ML-r2SCAN+rVV10 gives NaInGeSe$_4$ in P2$_1$ a valence-band hole effective mass of 1.05 m₀.
ML-r2SCAN+rVV10 predicts that LiSn$_3$Te$_4$(010) surface in Cmmm has a surface formation energy of 0.34 J m⁻².
ML-r²SCAN gives a neutral $\mathrm{Va_{O}}$ center in Ca$_{10}$VO$_4$(AsO$_4$)$_5$F$_2$ in Pm (O-rich) an energy of formation of 2.29 eV.
ML-r²SCAN predicts that Ti6CP2 in C2/m has a mean linear CTE at 300 K of 7.2 ppm/°C.
ML-r²SCAN gives ScGa$_7$(111) surface in Fm$\bar{3}$m an E$_{vac}$ − E$_F$ of 4.12 eV.
ML-r2SCAN with HSE06 band edges predicts that B on Si's site in BaSnSi3O9 in P-6c2 (remark: further charges may be stable) has a (0/-1) level relative to the valence band maximum of 1.97 eV.
ML-r2SCAN with HSE06's shift predicts that amorphous Zr65Al20Si15 oxide (remark: a learned potential made the glass; this method failed a lab check) has a predicted E$_{Tauc}$ of 5.32 eV.
ML-GGA-PBEsol predicts that ScInGe in F$\bar{4}$3m has a predicted E$_g$ of 0.00 eV.
ML-r2SCAN+rVV10 gives MgInTe2AuSe3S in P1 a formation energy of -0.47 eV/atom.
ML-r²SCAN predicts that Ca$_4$In$_5$Sn$_2$(001) surface in P2/m has a surface formation energy of 0.63 J m⁻².
ML-r²SCAN predicts that TaIr on top of Ga$_2$AsSb(110) has an interfacial energy per unit area (γ$_{int}$) of 1.02 J m⁻².
ML-HSE predicts that K$_2$ScGe$_2$(Ge$_2$) in Pbcn has a predicted E$_g$ of 0.49 eV.